ordered YSi$_{0.25}$Ge$_{0.75}$ (space group P4/mmm, #123) by ML-r²SCAN -> ΔE$_{f}$ -0.8 eV per atom
amorphous Sn53Al27Ge13In7 oxide by ML-r2SCAN+rVV10 (remark: a learned potential made the glass) -> density 5.7 g/cm^3
trigonal SiO$_{2}$(01-11)/RbLuO$_{2}$(10-11) by ML-r2SCAN+rVV10 with HSE06 band edges -> ΔE$_{v}$ (SiO$_{2}$ relative to RbLuO$_{2}$) -3.3 eV
ScGe$_{2}$(010) contact on Sb$_{2}$S$_{3}$(100) by ML-r2SCAN+rVV10 with HSE06 band edges (remark: this method failed a lab check) -> electron Schottky barrier 0.4 eV